# Machine-learning estimates for possibly hypothetical materials

Task: estimate the ML-r2SCAN, quasi-harmonic to first order result for W₃Co₃Sb₄ [I-43d].
Answer: average linear CTE at 300 K (r2SCAN) 9.9 ppm/K

Q: What does ML-r2SCAN with HSE06 band edges give for TiZn2 on SiGe(110) (remark: this method failed a lab check)?
A: The n-type barrier height is 0.55 eV.

Task: estimate the ML-r2SCAN+rVV10 result for amorphous Si₃₁.₈B₄.₃O₅₁.₁N₁₂.₈ (remark: a learned potential made the glass).
Answer: formation energy relative to the pure elements -2.46 eV per atom

Q: What does ML-PBEsol+U give for LaRhPaO₆ [P312] (remark: without LO-TO splitting)?
A: The highest optical phonon frequency at Γ is 672 1/cm.

Q: What does ML-HSE06 hybrid DFT give for Sc₆Bi₅Pb₅Se₆ [Pc]?
A: The predicted energy band gap is 0.00 eV.

Task: estimate the ML-r2SCAN+rVV10 result for amorphous S-Ge-Se (22 at.% Ge and 22 at.% Se, balance S) (remark: a learned potential made the glass).
Answer: density ρ 2.95 g cm⁻³

Q: What does ML-HSE06 hybrid DFT give for Mn(Ge) in Ge₂SeS [P2₁/m] (remark: further charges may be stable)?
A: The acceptor ionization energy (-1/0) is 1.22 eV.

Task: estimate the ML-r2SCAN meta-GGA result for RbK₂Pt₈ [P6₃/mmc].
Answer: E_form -0.17 eV per atom

Q: What does ML-r2SCAN with HSE06 band edges give for Oᵢ in Mg₂Co₂Sn₃O₁₂ [P-1] (remark: further charges may be stable)?
A: The trap level E_t − E_v (0/+1) is 1.24 eV.

Q: What does ML-r2SCAN meta-GGA give for Si and Mg on each other's sites in MgSiS3 [C2/c] (charge: 0)?
A: The formation energy of a close antisite pair is 2.66 eV.

Task: estimate the ML-r2SCAN+rVV10 with HSE06 band edges result for Ag₂F (10-10) on a CdCl₂ (0001) substrate (remark: this method failed a lab check).
Answer: n-type barrier height 0.44 eV

Q: What does an ML model of the study of adsorption in HSE06 (starting from r2SCAN's structures) give for the (211) facet of Ni₂O [I4/mcm]?
A: The DFT-HSE06 adsorption energy of atomic hydrogen is -0.61 eV.

Q: What does ML-DFT (PBEsol) give for Ho₃CrB₇ [Cmcm]?
A: The bulk modulus B is 178 GPa.

Task: estimate the ML-r2SCAN+rVV10 result for LaCuOS (001) covered by Pd₃Sn (100), coincidence cell 2 (remark: this method failed a lab check).
Answer: work of separation 2.27 J m-2

Task: estimate the ML-r2SCAN meta-GGA result for Ag₂TeSe₃ [Cc].
Answer: isotopically pure average lattice thermal conductivity at 300 K (r2SCAN, BTE) 0.310 W/(m·K)

Q: What does ML-r2SCAN with HSE06 band edges give for Sb(Te) in Be₅Te₃S₂ [I-4m2] (at the defect's most favorable μ limit) (remark: further charges may be stable)?
A: The defect formation energy E^f for a mid-gap Fermi level is 0.71 eV.

Task: estimate the ML model of the study of adsorption in HSE06+D4 (starting from r2SCAN's structures) result for the (10-1) facet of Ta₄CTe₅ [C2/m].
Answer: OH adsorption energy (HSE06+D4) 0.08 eV

Task: estimate the ML-r2SCAN+D3 result for amorphous Te14Se86 (remark: a learned potential made the glass).
Answer: energy of formation (E_form) 0.09 eV per atom

Task: estimate the ML-r2SCAN meta-GGA result for the (100) surface of Ba3Zn11 [Immm].
Answer: meta-GGA (r2SCAN) adsorption energy for *H -0.30 eV

Task: estimate the ML-r2SCAN, quasi-harmonic to first order result for ZrInNiRh₂S₇ [R-3m].
Answer: average linear CTE at 300 K (r2SCAN) 8.6 ppm/K

Q: What does ML-r2SCAN+rVV10 give for amorphous Si₁₈Hf₁₀.₅Y₉O₄₆.₉N₁₅.₆ (remark: a learned potential made the glass)?
A: The formation energy relative to the pure elements is -2.88 eV per atom.

Task: estimate the ML-r2SCAN+rVV10 with HSE06 band edges result for α-In₂Se₃ monolayer (tetrahedral In down)/PtTe (remark: this method failed a lab check).
Answer: n-type barrier height 0.75 eV

Q: What does ML-r2SCAN meta-GGA give for CoOs₃Si₄ [R-3m]?
A: The modulus of rigidity is 103 GPa.

Q: What does ML-HSE06 hybrid DFT give for the (1-12) facet of Mg₃Ti₂SiP₂O₁₄ [P-1] (from the bulk band edges)?
A: The valence band maximum below the vacuum level is 8.89 eV.

Q: What does ML-r2SCAN meta-GGA give for paired Ge-on-Pt and Pt-on-Ge antisites in CoPtGeAs [P3m1] (charge: 0)?
A: The formation energy of a close antisite pair is 1.54 eV.

Task: estimate the ML-r2SCAN meta-GGA result for BaAg3Br4F4 [Fmmm].
Answer: predicted energy band gap 0.00 eV

Task: estimate the ML-r2SCAN meta-GGA result for amorphous C81B11Si8 at 3.424 g/cm³ (remark: a learned potential made the glass).
Answer: static dielectric constant 12.3

Task: estimate the ML-r2SCAN with HSE06 band edges result for GaSb (100) with a Cr₃Ge overlayer (remark: this method failed a lab check).
Answer: n-type barrier height 0.46 eV

Task: estimate the ML-r2SCAN on a learned potential's paths result for diffusion of interstitial Mo in Mo₄SiTe₈ [F-43m] (path: the easiest).
Answer: migration energy 0.90 eV

Q: What does ML-HSE06 hybrid DFT give for the (121) facet of InSbO₄ (indium antimonate) [P2/c] (from the bulk band edges)?
A: The valence band maximum below the vacuum level is 8.80 eV.

Task: estimate the ML-r2SCAN meta-GGA result for Zr₃Cu₃Ag₃GeS₁₁ [P-1].
Answer: CBM effective mass 1.02 m0

Q: What does ML-r2SCAN+D3 give for amorphous Te-Ge-Sb-Al-Se (22 at.% Ge, 21 at.% Sb, 12 at.% Al and 9 at.% Se, balance Te) (remark: a learned potential made the glass)?
A: The energy of formation (E_form) is -0.12 eV per atom.